Machine-learning estimates, not calculations

When the 1NN complex of K at an interstitial site with substitutional Ti on the Hf site in monoclinic HfO2 is calculated with estimated HSE06, the binding energy (positive if they attract) (Ti_Hf(-2) + K_i(+1) → Ti_Hf–K_i(-1)) is 1.14 eV.